Machine-learning estimates, not calculations

crystal & functional & remark & work per unit area to separate the interface into two free surfaces [J/m^2] \\
\hline
cubic ScB12(111) on hexagonal Ti2AlC(0001) & ML-r2SCAN+rVV10 & - & 8.41 \\
cubic YSe(100) on tetragonal InGaP2(112) [zincblende (110)] & ML-r2SCAN+rVV10 & this method failed a lab check: work of separation & 1.19 \\
hexagonal LaZn5(0001) on β-BeO2H2(101) & ML-r2SCAN+rVV10 & this method failed a lab check: work of separation & 0.65 \\
cubic Sc3InN(110) on half-Heusler TmNiSb(110) & ML-r2SCAN+rVV10 & this method failed a lab check: work of separation & 2.48 \\
cubic Ir(110) on orthorhombic LaRh(001) & ML-r2SCAN+rVV10 & - & 3.96 \\
hexagonal Pd2Ge(11-21) on rhombohedral LiCoO2(0001) & ML-r2SCAN+rVV10 & this method failed a lab check: work of separation & 1.02 \\
tetragonal BaTiO3(110) on orthorhombic LaInO3(110) & ML-r2SCAN+rVV10 & - & 1.62 \\
bcc Li(110) on rhombohedral B13C2(0001) & ML-r2SCAN+rVV10 & - & 3.09 \\